compound & theory & unrelaxed separation energy per unit area [J m⁻²] \\
\hline
monolayer α-In2Se3 (tetrahedral In down) on Y(0001) & ML-r2SCAN+rVV10 & 5.78 \\